Machine-learning estimates, not calculations

Formula	Method	Remark	Work per unit area to separate the interface into two free surfaces [J/m²]
hexagonal Ti₅Si₃(0001)/monoclinic PbTi₃O₇(001)	ML-estimated r²SCAN+rVV10	this method failed a lab check: work of separation	2.63
cubic TiIr₃(100)/hexagonal YB₂(101̄0)	ML-estimated r²SCAN+rVV10	-	6.08